# Learned estimates of DFT results for possibly hypothetical materials

Within ML-r²SCAN, In2AsP(001) contacted by ScSi is found to have an interface energy of -0.32 J/m^2.